Predictions of a model fitted to DFT for materials that may not exist (not first-principles results)

Crystal, Space group, Theory, Reflectance at 450 nm [%]
CaIrIn5, P4/mmm, ML-DFT (r2SCAN), 58.6
Hf3WSe, Cmcm, ML-DFT (r2SCAN), 47.4
MnAu6Sn, P4/mmm, ML-DFT (r2SCAN), 55.0
La8PtAg2, C2/m, ML-DFT (r2SCAN), 60.6
ZnAl5As6, P31m, ML-DFT (r2SCAN), 28.0
Sr3Cu3Ge2, Cmcm, ML-DFT (r2SCAN), 43.6
Li3Zn13, Amm2, ML-DFT (r2SCAN), 77.5
Ca3RhAg2, Cmmm, ML-DFT (r2SCAN), 54.5
Ti5Nb6Zn9Sn, Pmmm, ML-DFT (r2SCAN), 51.8
CoNiCu2, P-6m2, ML-DFT (r2SCAN), 61.6
Hf4AgGa4, C2/m, ML-DFT (r2SCAN), 43.7
Nb6WMo5, Immm, ML-DFT (r2SCAN), 55.5
BaRhCuAl5, P3m1, ML-DFT (r2SCAN), 51.6
Mn2PdAu, C2/m, ML-r2SCAN+rVV10, 53.9
Sc2IrGa5, I4/mmm, ML-DFT (r2SCAN), 55.7
Pt3AuBi8, R-3, ML-DFT (r2SCAN), 64.3
ScRhZn2, P4/mmm, ML-DFT (r2SCAN), 47.9
Sb2Zn5, Pbam, ML-DFT (r2SCAN), 62.1
Hf5Al4Zn4Ni18Ir3, Cmcm, ML-DFT (r2SCAN), 52.4
Ba2Ce2ZnSi4Rh3, C2/m, ML-DFT (r2SCAN), 42.0
TiPtAl, P-62m, ML-DFT (r2SCAN), 51.4
BiSb2S2, P21/m, ML-r2SCAN+rVV10, 48.7
Ba2CaTa2N3, P321, ML-DFT (r2SCAN), 32.3
OsRh2Pt, I-4, ML-DFT (r2SCAN), 74.0